Pt (111) on top of rock salt-structured HfN (110) was studied in ML-r2SCAN+rVV10 (remark: this method failed a lab check), where its work of separation equals 4.60 J/m². Within ML-r2SCAN+rVV10, Ni (111) on top of fluorite-structured CeO₂ (111) (remark: this method failed a lab check) is found to have a work of separation of 1.83 J/m². Pd (111) on top of Ca-terminated orthorhombic perovskite-structured CaSnO₃ (010) was studied in ML-r2SCAN+rVV10 (remark: this method failed a lab check), where its work of separation equals 1.17 J/m². W (110) on top of andalusite-structured Al₂SiO₅ (001) was studied in ML-r2SCAN+rVV10 (remark: this method failed a lab check), where its work of separation equals 1.30 J/m². Os (0001) on top of TiO₂ (110) (brookite type) was studied in ML-r2SCAN+rVV10 (remark: this method failed a lab check), where its work of separation equals 1.27 J/m². Tl(0001) on Sn-ended SrSnO3(010) (orthorhombic perovskite structure) was studied in ML-r2SCAN+rVV10 (remark: this method failed a lab check), where its work of separation equals 0.98 J/m². Os(0001) on LiCl(001) (rock salt structure) was studied in ML-r2SCAN+rVV10 (remark: this method failed a lab check), where its work of separation equals 0.46 J/m². Within ML-r2SCAN+rVV10, CoAl (110) on top of Mn5Si3-structured Ti₅Si₃ (101̄0) (remark: this method failed a lab check) is found to have a work of separation of 3.82 J/m². Zn (0001) on top of C49-structured HfSi₂ (111) was studied in ML-r2SCAN+rVV10 (remark: this method failed a lab check), where its work of separation equals 1.43 J/m². Os (0001) on top of S-terminated 211 MAX-structured Ti₂SC (0001) was studied in ML-r2SCAN+rVV10 (remark: this method failed a lab check), where its work of separation equals 2.41 J/m². Pt (111) on top of Mo-terminated cubic perovskite-structured SrMoO₃ (001) was studied in ML-r2SCAN+rVV10 (remark: this method failed a lab check), where its work of separation equals 2.49 J/m². Co (0001) on top of molybdenum disilicide-structured MoSi₂ (110) was studied in ML-r2SCAN+rVV10 (remark: this method failed a lab check), where its work of separation equals 4.26 J/m². Within ML-r2SCAN+rVV10, Ni(001) on Pt2Si(112) (ThH2 structure) (remark: this method failed a lab check) is found to have a work of separation of 3.83 J/m². Within ML-r2SCAN+rVV10, CuAu (101) on top of anti-rutile-structured Ti₂N (101) (remark: this method failed a lab check) is found to have a work of separation of 2.89 J/m². Cu (111) on top of Si-terminated caesium chloride-structured RuSi (111) was studied in ML-r2SCAN+rVV10 (remark: this method failed a lab check), where its work of separation equals 2.96 J/m². Within ML-r2SCAN+rVV10, Cu (001) on top of Mo-terminated A15-structured Mo₃Si (001) (remark: this method failed a lab check) is found to have a work of separation of 3.49 J/m². Ga (010) on top of anti-rutile-structured Ti₂N (111) was studied in ML-r2SCAN+rVV10 (remark: this method failed a lab check), where its work of separation equals 2.25 J/m². Within ML-r2SCAN+rVV10, In (101) on top of Pb-terminated tetragonal perovskite-structured PbTiO₃ (100) (remark: this method failed a lab check) is found to have a work of separation of 0.52 J/m². Re (0001) on top of rock salt-structured KCl (001) was studied in ML-r2SCAN+rVV10 (remark: this method failed a lab check), where its work of separation equals 0.43 J/m². CuZn (110) on top of O-terminated delafossite-structured PtCoO₂ (011̄1) was studied in ML-r2SCAN+rVV10 (remark: this method failed a lab check), where its work of separation equals 2.21 J/m². Re (0001) on top of rock salt-structured ZrC (110) was studied in ML-r2SCAN+rVV10 (remark: this method failed a lab check), where its work of separation equals 4.88 J/m². Within ML-r2SCAN+rVV10, CuPd (110) on top of β-NaFeO2-structured LiGaO₂ (100) (remark: this method failed a lab check) is found to have a work of separation of 1.75 J/m². Pb(001) on V2C(110) (ζ-Fe2N structure) was studied in ML-r2SCAN+rVV10 (remark: this method failed a lab check), where its work of separation equals 2.23 J/m². Within ML-r2SCAN+rVV10, Mo (110) on top of ilmenite-structured MgTiO₃ (101̄4) (remark: this method failed a lab check) is found to have a work of separation of 1.70 J/m². Within ML-r2SCAN+rVV10, Pd (111) on top of CrB-structured VB (101) (remark: this method failed a lab check) is found to have a work of separation of 4.32 J/m². Al (111) on top of Co2Si-structured Ni₂Si (100) was studied in ML-r2SCAN+rVV10 (remark: this method failed a lab check), where its work of separation equals 3.16 J/m². La (111) on top of ilmenite-structured MgTiO₃ (101̄4) was studied in ML-r2SCAN+rVV10 (remark: this method failed a lab check), where its work of separation equals 1.66 J/m². Rh(111) on TiO2-ended BaTiO3(001) (cubic perovskite structure) was studied in ML-r2SCAN+rVV10 (remark: this method failed a lab check), where its work of separation equals 1.86 J/m². Within ML-r2SCAN+rVV10, Cr(110) on Mg-ended MgB2(0001) (aluminium diboride structure) (remark: this method failed a lab check) is found to have a work of separation of 2.99 J/m². Au (001) on top of B-terminated aluminium diboride-structured AlB₂ (101̄4) was studied in ML-r2SCAN+rVV10 (remark: this method failed a lab check), where its work of separation equals 2.62 J/m². Li (110) on top of Al₂O₃ (0001) (corundum type) was studied in ML-r2SCAN+rVV10 (remark: this method failed a lab check), where its work of separation equals 1.69 J/m². Sc (0001) on top of FeB-structured TiSi (210) was studied in ML-r2SCAN+rVV10 (remark: this method failed a lab check), where its work of separation equals 3.06 J/m².